Machine-learning estimates, not calculations

ML-predicted DFT-HSE06 gives a pair made of manganese incorporated on the aluminum sublattice and manganese incorporated on the aluminum sublattice in wurtzite aluminium nitride (P6<sub>3</sub>mc) a binding energy (positive if they attract) (Mn_Al(0) + Mn_Al(0) → Mn_Al–Mn_Al(0)) of 0.52 eV.
ML-predicted DFT-HSE06 predicts that a pair made of sodium in an interstitial position and a carbon monovacancy in 4H-carborundum (remark: shallow levels aren't counted) has a transition level above valence band (+1/0) of 1.9 eV.
surrogate DFT-HSE06 predicts that a pair made of strontium incorporated on the gallium sublattice and cadmium incorporated on the gallium sublattice in hexagonal gallium mononitride has a binding energy (positive if they attract) (Cd_Ga(0) + Sr_Ga(+1) → Cd_Ga–Sr_Ga(+1)) of 0.34 eV.
ML-predicted DFT-HSE06 gives a pair made of niobium incorporated on the zinc sublattice and gallium incorporated on the zinc sublattice in wurtzite zinc monoxide (P6<sub>3</sub>mc) a binding energy (positive if they attract) (Ga_Zn(+1) + Nb_Zn(+2) → Ga_Zn–Nb_Zn(+3)) of -0.86 eV.
ML-predicted DFT-HSE06 gives P on Hf's site next to Si on Hf's site in monoclinic HfO2 (P21/c) (remark: shallow levels aren't counted) a transition level above valence band (-4/-5) of 5.52 eV.